Estimates for ideal, clean interfaces

Compound, Theory, Remark, Work of separation W_sep [J m-2]
film of cubic palladium diarsenide (100) on tetragonal barium orthostannate (001), ML-r²SCAN+rVV10, this method failed a lab check: work of separation, 0.8
I41/amd TaBO4(110) on Pm-3m SrTiO3(100), ML-r²SCAN+rVV10, -, 1.4
film of cubic Co2MnSi(111) on rhombohedral strontium nitride bromide (0001), ML-r²SCAN+rVV10, this method failed a lab check: work of separation, 0.6
film of cubic cesium lead fluoride (100) on tetragonal thulium oxyiodide (001), ML-r²SCAN+rVV10, -, 0.2
film of rhombohedral copper gallium oxide (01-12) on cubic SnF3(110), ML-r²SCAN+rVV10, -, 0.6
film of cubic germanium(100) on cubic aluminum phosphide (110), ML-r²SCAN+rVV10, -, 1.4
film of orthorhombic Cu3Sn(021) on cubic germanium telluride (111), ML-r²SCAN+rVV10, this method failed a lab check: work of separation, 0.9
film of trigonal ditantalum nitride (11-2-1) on rhombohedral KNdTe2(10-11), ML-r²SCAN+rVV10, this method failed a lab check: work of separation, 1.1